{"compound": "MgGa4O7", "space_group": "C2/c, No. 15", "method": "an ML model of an optimally tuned hybrid with spin-orbit coupling", "predicted band-gap energy [eV]": 5.8}
{"compound": "La8InCo2Pd", "space_group": "P63/mmc", "method": "ML-HSE06", "predicted band-gap energy [eV]": 0.0}
{"compound": "RhIrRuO6", "space_group": "P4_2nm, No. 102", "method": "ML-HSE06", "predicted band-gap energy [eV]": 0.3}
{"compound": "Ca2Si5N8", "space_group": "P-1, No. 2", "method": "ML-HSE06", "predicted band-gap energy [eV]": 4.8}
{"compound": "BaSrCe2O6", "space_group": "Pmc2_1, No. 26", "method": "ML-HSE06", "predicted band-gap energy [eV]": 4.2}
{"compound": "Rb2K4CdAs2Te", "space_group": "R-3m, No. 166", "method": "ML-HSE06", "predicted band-gap energy [eV]": 1.5}
{"compound": "Ba3Fe2O6", "space_group": "I4/mmm, No. 139", "method": "ML-HSE06", "predicted band-gap energy [eV]": 2.9}
{"compound": "TaNi2Se2S", "space_group": "P2_1/m, No. 11", "method": "ML-HSE06", "predicted band-gap energy [eV]": 0.0}
{"compound": "Tm6Be2S11", "space_group": "R-3c, No. 167", "method": "ML-HSE06", "remark": "4f levels left out", "predicted band-gap energy [eV]": 3.1}
{"compound": "BaCaN", "space_group": "R3m, No. 160", "method": "ML-HSE06", "predicted band-gap energy [eV]": 0.0}
{"compound": "CsTbBaTe3", "space_group": "Cmcm, No. 63", "method": "ML-HSE06", "remark": "4f levels left out", "predicted band-gap energy [eV]": 2.0}
{"compound": "Cd3Bi3Se2S4Br3", "space_group": "Pnma", "method": "ML-HSE06", "predicted band-gap energy [eV]": 2.3}